Surrogate-model predictions

Compound & Theory & Work of separation [J/m²] \\
\hline
P212121 BaSiO3(001) on Pnma SrZnO2(001) & ML-predicted r2SCAN+rVV10 & 1.38 \\